{"compound": "Ti₁₈MoC₃N₁₆", "space_group": "P6₃/mmc, #194", "method": "ML-DFT (r2SCAN)", "ρ(300 K) [micro-ohm cm]": 47}
{"compound": "Sc₃InN₂", "space_group": "P6₃/mmc, #194", "method": "ML-DFT (r2SCAN)", "ρ(300 K) [micro-ohm cm]": 20.0}
{"compound": "AlGeB", "space_group": "Pnma", "method": "ML-DFT (r2SCAN)", "ρ(300 K) [micro-ohm cm]": 18.1}
{"compound": "ScFe₃Si₂", "space_group": "P6/mmm, #191", "method": "ML-PBEsol + SOC", "ρ(300 K) [micro-ohm cm]": 65}
{"compound": "HfZr₅Fe₆Pt₆", "space_group": "Cmmm, #65", "method": "ML-DFT (r2SCAN)", "ρ(300 K) [micro-ohm cm]": 28.7}
{"compound": "Cr₂P₄Ir₁₀Ru₃", "space_group": "P4₂/mmc, #131", "method": "ML-DFT (PBEsol)", "ρ(300 K) [micro-ohm cm]": 37.0}
{"compound": "RuIn₂", "space_group": "Fddd, #70", "method": "ML-PBEsol + SOC", "ρ(300 K) [micro-ohm cm]": 73}
{"compound": "LiRhSc₂", "space_group": "Ibam, #72", "method": "ML-DFT (r2SCAN)", "ρ(300 K) [micro-ohm cm]": 41.8}